trigonal AgAsO8V2 (P-3m1), Va_As migration, ion charge: 2, path: the easiest / ML-r2SCAN on a learned potential's paths / migration barrier: 2.18 eV
trigonal Ba2CuO2Se2Sr (P3m1), Va_Cu migration, path: the easiest / ML-r2SCAN on a learned potential's paths / migration barrier: 0.96 eV
orthorhombic CaS2 (Pbcm), Ca_i diffusion, ion charge: 2, path: the easiest / ML-HSE06 on a learned potential's paths / migration barrier: 0.40 eV
tetragonal B4Co4Gd (P4_2/nmc), Gd_i diffusion, path: the easiest / ML-r2SCAN on a learned potential's paths / migration barrier: 1.37 eV
tetragonal MgP4Si2Zn (I-4), Zn_i diffusion, ion charge: 2, path: the easiest / ML-r2SCAN+rVV10 on a learned potential's paths / migration barrier: 0.41 eV
triclinic BaO12Sc2Se4 (P-1), Va_Ba migration, ion charge: 2, path: the easiest / ML-r2SCAN on a learned potential's paths / migration barrier: 0.97 eV
trigonal OTi6 (P-31c), O_i diffusion, path: the easiest / ML-r2SCAN on a learned potential's paths / migration barrier: 2.16 eV
orthorhombic BaBi2Se4 (Pnma), Va_Se migration, ion charge: -2, path: the easiest / ML-HSE06 on a learned potential's paths / migration barrier: 0.72 eV
cubic Ag3O13U3V (P-43n), Va_Ag migration, ion charge: 1, path: the easiest / ML-HSE06 on a learned potential's paths / migration barrier: 0.67 eV
MgTe (P3221), Mg migration by the vacancy mechanism, charge: 2, path: the easiest / ML-r2SCAN+rVV10 on a learned potential's paths / migration barrier: 0.49 eV
tetragonal O9SrV4 (P4/n), Va_O migration, ion charge: -2, path: the easiest / ML-r2SCAN on a learned potential's paths / migration barrier: 0.94 eV
rhombohedral Al4O12Sc2W (R-3), W_i diffusion, ion charge: 2, path: the easiest / ML-HSE06 on a learned potential's paths / migration barrier: 2.03 eV
tetragonal Ba3O12SrZr4 (I4mm), Va_O migration, ion charge: -2, path: the easiest / ML-HSE06 on a learned potential's paths / migration barrier: 0.63 eV
SnGeO2 (R3m), Sn migration by the interstitial mechanism, charge: 2, path: the easiest / ML-r2SCAN+rVV10 on a learned potential's paths / migration barrier: 0.33 eV
monoclinic BPd4Pr (Pc), Va_Pd migration, path: the easiest / ML-r2SCAN on a learned potential's paths / migration barrier: 0.96 eV
triclinic MgO24V12Zn6 (P1), Va_V migration, ion charge: 3, path: the easiest / ML-r2SCAN on a learned potential's paths / migration barrier: 1.50 eV
β-BiNbO4, Va_Nb migration, ion charge: 1, path: the easiest / ML-r2SCAN on a learned potential's paths / migration barrier: 2.62 eV
orthorhombic La2O6S (Aea2), Va_O migration, ion charge: -2, path: the easiest / ML-r2SCAN on a learned potential's paths / migration barrier: 0.44 eV
triclinic B2HfO6Sn (P-1), Va_O migration, ion charge: -2, path: the easiest / ML-r2SCAN on a learned potential's paths / migration barrier: 0.85 eV
Sr7Li3Mg7PaSe18 (P-4m2), Mg migration by the vacancy mechanism, charge: 2, path: the easiest / ML-r2SCAN+rVV10 on a learned potential's paths / migration barrier: 1.11 eV
orthorhombic CuF7P (Imma), Va_Cu migration, ion charge: 2, path: the easiest / ML-HSE06 on a learned potential's paths / migration barrier: 1.34 eV
MgZn7Se8 (F-43m), Mg migration by the interstitial mechanism, charge: 2, path: the easiest / ML-r2SCAN on a learned potential's paths / migration barrier: 0.80 eV
monoclinic As3KSi8 (P2_1/m), Si_i diffusion, ion charge: 2, path: the easiest / ML-HSE06 on a learned potential's paths / migration barrier: 0.70 eV
Ca3GeO (Pnma), Ca migration by the interstitial mechanism, charge: 2, path: the easiest / ML-r2SCAN+rVV10 on a learned potential's paths / migration barrier: 0.22 eV
rhombohedral InMgN3Si (R3c), Va_N migration, ion charge: -3, path: the easiest / ML-r2SCAN on a learned potential's paths / migration barrier: 1.70 eV
orthorhombic ordered Ga0.5Al0.5N (Pmc2_1), Va_N migration, ion charge: -3, path: the easiest / ML-HSE06 on a learned potential's paths / migration barrier: 2.84 eV
trigonal Ga2MgN2 (P3m1), Va_Mg migration, ion charge: 3, path: the easiest / ML-r2SCAN on a learned potential's paths / migration barrier: 1.59 eV
Cu7Sb2Te2 (P4mm), Te migration by the interstitial mechanism, path: the easiest / ML-r2SCAN+rVV10 on a learned potential's paths / migration barrier: 0.40 eV
monoclinic Fe5O16Rb17 (Cm), Va_Fe migration, ion charge: 2, path: the easiest / ML-HSE06 on a learned potential's paths / migration barrier: 1.51 eV
monoclinic Mo4V5W2 (C2/m), W_i diffusion, path: the easiest / ML-r2SCAN on a learned potential's paths / migration barrier: 0.51 eV
tetragonal ordered Ga0.5In0.5P (I-42d), In_i diffusion, ion charge: 3, path: the easiest / ML-HSE06 on a learned potential's paths / migration barrier: 0.82 eV
orthorhombic BaPd2Sn (C222_1), Va_Pd migration, path: the easiest / ML-r2SCAN on a learned potential's paths / migration barrier: 0.94 eV